Machine-learning estimates, not calculations

tetragonal SrTiO3, selenium diffusing interstitially, doubly positive | surrogate HSE06 | migration barrier 1.19 eV
bixbyite Sc2O3, copper diffusing interstitially, singly positive | ML-predicted r²SCAN | migration barrier 0.85 eV